Surrogate-model predictions

1. I4/mcm CoSn2(101) on Immm CsO(011): surrogate r2SCAN+rVV10 (remark: this method failed a lab check: work of separation) interfacial work of separation 0.4 J/m2
2. Pnma Co2Si(100) on Im-3m Na(110): surrogate r2SCAN+rVV10 interfacial work of separation 1.6 J/m2
3. Pd(111)/NbRh3(100): surrogate r2SCAN+rVV10 interfacial work of separation 5.1 J/m2
4. PdCoO2(01-12)/SrP(10-10): surrogate r2SCAN+rVV10 (remark: this method failed a lab check: work of separation) interfacial work of separation 1.8 J/m2
5. TiAl(101)/HfB2(11-20): surrogate r2SCAN+rVV10 interfacial work of separation 4 J/m2
6. YCuO2(11-22)/AgIn5Se8(001): surrogate r2SCAN+rVV10 interfacial work of separation 0.6 J/m2
7. Ta3N5(110)/Sr3BiN(100): surrogate r2SCAN+rVV10 interfacial work of separation 2 J/m2
8. ZrRh3(110)/Hf(10-11): surrogate r2SCAN+rVV10 interfacial work of separation 5.6 J/m2
9. AuSn4(001)/K(110): surrogate r2SCAN+rVV10 interfacial work of separation 1.1 J/m2
10. Ti3O(10-10)/ZrTe2(0001): surrogate r2SCAN+rVV10 interfacial work of separation 1.8 J/m2
11. NdHg(110)/TaB2(10-12): surrogate r2SCAN+rVV10 interfacial work of separation 3.1 J/m2
12. Nb3Pt(100)/Sb2S3(100): surrogate r2SCAN+rVV10 (remark: this method failed a lab check: work of separation) interfacial work of separation 2.9 J/m2
13. P4/nmm HfSiS(001) on R-3m KErTe2(10-11): surrogate r2SCAN+rVV10 (remark: this method failed a lab check: work of separation) interfacial work of separation 0.2 J/m2
14. IrF3(10-14)/SiO2(001) [I-42d]: surrogate r2SCAN+rVV10 interfacial work of separation 2.3 J/m2
15. Ti2C(110)/Nb3B4(001): surrogate r2SCAN+rVV10 interfacial work of separation 4.4 J/m2
16. tetragonal YSi2(001)/ZrIr3(100): surrogate r2SCAN+rVV10 interfacial work of separation 6.8 J/m2
17. TaB(111) covered by CuZn(110): surrogate r2SCAN+rVV10 (remark: this method has passed no lab check, and failed one on pairs that react) interfacial work of separation 3.3 J/m2
18. FeNi3(111)/Ni2Si(101): surrogate r2SCAN+rVV10 interfacial work of separation 4.3 J/m2
19. YRh2(100)/Ba2PbO4(001): surrogate r2SCAN+rVV10 (remark: this method failed a lab check: work of separation) interfacial work of separation 1.7 J/m2
20. Ru2Si(001)/TiAl(001): surrogate r2SCAN+rVV10 interfacial work of separation 5 J/m2
21. Zr3AlN(021)/Au(100): surrogate r2SCAN+rVV10 interfacial work of separation 3.9 J/m2
22. MgB2(10−11) covered by Y(0001): surrogate r2SCAN+rVV10 (remark: this method has passed no lab check, and failed one on pairs that react) interfacial work of separation 2.8 J/m2
23. BiTaO4(010)/Ge2ON2(110): surrogate r2SCAN+rVV10 interfacial work of separation 1.9 J/m2
24. I4/mmm MoSi2(110) on Fm-3m HoAs(100): surrogate r2SCAN+rVV10 interfacial work of separation 1.8 J/m2